{"formula": "CdSSe (Se content 43.75%)/InAsSb (Sb content 12.5%), strained to GaSb (001)", "xc": "ML-HSE06 + SOC", "remark": "this method failed a lab check", "VBO (CdS0.5625Se0.4375 − InAs0.875Sb0.125) [eV]": -1.11}
{"formula": "InAsP (P content 75%)/AlAsSb (Sb content 93.75%), strained to InP (001)", "xc": "ML-HSE06 + SOC", "remark": "this method failed a lab check", "VBO (InAs0.25P0.75 − AlAs0.0625Sb0.9375) [eV]": -0.70}